Machine-learning estimates, not calculations

When cubic Fe(111)/orthorhombic YSi(111) is calculated with ML-estimated r2SCAN+rVV10, the work of separation is 3.13 J/m². When sodalite-type Ca4Al6O13(100)/chalcopyrite AgInTe2(001) is calculated with ML-estimated r2SCAN+rVV10, the work of separation is 0.59 J/m². We ran ML-estimated r2SCAN+rVV10 on orthorhombic SrHfO3(010)/cubic AlAs(100) and found that its work of separation is 1.89 J/m². When L12 VRh3(100)/rhombohedral KSmS2(10-14) is calculated with ML-estimated r2SCAN+rVV10 (remark: this method failed a lab check: work of separation), the work of separation is 1.81 J/m². We ran ML-estimated r2SCAN+rVV10 on B-terminated aluminium diboride-type HfB2(0001) with a Pt(001) overlayer (remark: this method has passed no lab check, and failed one on pairs that react) and found that its work of separation is 4.96 J/m². We ran ML-estimated r2SCAN+rVV10 on orthorhombic Ta3S2(010)/trigonal CaMg2Bi2(10-11) (remark: this method failed a lab check: work of separation) and found that its work of separation is 0.53 J/m². When hexagonal MoC(10-10)/cubic GaAs(110) is calculated with ML-estimated r2SCAN+rVV10 (remark: this method failed a lab check: work of separation), the work of separation is 1.73 J/m². When monoclinic Nb6C5(021)/bcc Na(100) is calculated with ML-estimated r2SCAN+rVV10, the work of separation is 1.3 J/m².